Estimated by a model fitted to DFT

crystal	symmetry	case	theory	remark	result
alpha-Al<sub>2</sub>O<sub>3</sub>	R-3c, #167	Sn<sub>Al</sub>–W<sub>Al</sub> center	surrogate HSE	-	pair binding energy for (Sn<sub>Al</sub>-W<sub>Al</sub>)<sup>×</sup> from Sn<sub>Al</sub><sup>×</sup> + W<sub>Al</sub><sup>×</sup> (positive if bound) 0.86 eV
monoclinic HfO<sub>2</sub>	-	Sc<sub>Hf</sub>–Be<sub>i</sub> center	ML-HSE	shallow levels aren't counted	(+2/+1) CTL above the VBM 0.06 eV
GaN	-	Cl<sub>N</sub>–O<sub>N</sub> center	ML-predicted HSE	-	pair binding energy for Fermi level in the middle of the gap (positive if bound) -0.82 eV
AlN	-	W<sub>Al</sub>–Y<sub>Al</sub> center	ML-estimated HSE	-	pair binding energy for (W<sub>Al</sub>-Y<sub>Al</sub>)<sup>••</sup> from W<sub>Al</sub><sup>••</sup> + Y<sub>Al</sub><sup>×</sup> (positive if bound) 0.14 eV
α-quartz SiO<sub>2</sub>	P3<sub>2</sub>21, #154	Re<sub>Si</sub>–Be<sub>i</sub> center	estimated HSE	shallow levels aren't counted	(+1/0) CTL above the VBM 6.04 eV
monoclinic ZrO<sub>2</sub>	P2<sub>1</sub>/c, #14	Te<sub>O</sub>–V<sub>O</sub> center	surrogate HSE	shallow levels aren't counted	(+8/+6) CTL above the VBM 0.28 eV
zinc-blende SiC	-	pair made of carbon-site silver and vanadium in an interstitial position	ML-HSE	-	pair binding energy for (Ag<sub>C</sub>-vanadium<sub>i</sub>)<sup>•</sup> from Ag<sub>C</sub>′ + vanadium<sub>i</sub><sup>••</sup> (positive if bound) 3.04 eV
zinc-blende InP	F-43m	B on In's site next to a vacancy of P	ML-estimated HSE	-	pair binding energy for (B<sub>In</sub>-V<sub>P</sub>)<sup>•••</sup> from B<sub>In</sub><sup>×</sup> + V<sub>P</sub><sup>•••</sup> (positive if bound) 0.45 eV